Surrogate-model predictions

wurtzite AlN (P63mc), first-neighbour pair formed by a single Mn atom replacing Al and substitutional Mn on the Al site by surrogate HSE06 -> pair binding energy (Mn_Al(+1) + Mn_Al(+1) → Mn_Al–Mn_Al(+2)) -0.12 eV
α-quartz SiO2, complex of an Al atom occupying a Si site and a H interstitial by ML-estimated HSE06 -> association energy for Al_Si(-1) + H_i(-1) → Al_Si–H_i(-2) -0.9 eV
orthorhombic Si2N2O, S_N-H_i pair by ML-predicted HSE06 -> pair binding energy (S_N(+1) + H_i(-1) → S_N–H_i(0)) 1.75 eV
hafnon (HfSiO4), C_Hf-Y_Hf pair by ML-estimated HSE06 -> fixed-charge binding energy (q = -5) -0.88 eV
sapphire (Al2O3), first-neighbour pair formed by Sn occupying one Al site and the Zn-on-Al substitution by ML-estimated HSE06 -> binding energy (positive if they attract) (Sn_Al(+1) + Zn_Al(0) → Sn_Al–Zn_Al(+1)) 0.11 eV
molybdenite (MoS2) (P63/mmc), 1NN complex of an extra Co atom between lattice sites with a single Ti atom replacing Mo by estimated HSE06 -> binding energy, neutral complex from neutral partners 1.75 eV
bixbyite In2O3 (Ia-3), vacancy on the O sublattice paired with a single C interstitial at nearest-neighbour distance by ML-HSE06 -> complex binding energy, v_O(+2) + C_i(0) → v_O–C_i(+2) 1.35 eV
monoclinic HfO2 (P21/c), Fe atom at an interstitial site beside Y on the Hf site by estimated HSE06 -> Fermi-level-dependent binding energy at mid-gap 0.42 eV
m-ZrO2, C_O substitutional defect and substitutional Ba on the Zr site side by side by ML-estimated HSE06 -> binding energy (positive if they attract) (Fermi level at mid-gap) 3.34 eV
hexagonal BN, Be on the B sublattice directly beside the Ti-on-B substitution by ML-predicted HSE06 -> binding energy with the Fermi level at mid-gap 1.31 eV
C-type Y2O3, Co at an interstitial site directly beside a single Zr atom replacing Y by ML-HSE06 -> binding energy when E_F lies at the conduction band's bottom 0.29 eV
β-Ga2O3, I occupying one O site adjacent to the N interstitial by ML-predicted HSE06 -> binding energy when E_F lies at the conduction band's bottom 0.54 eV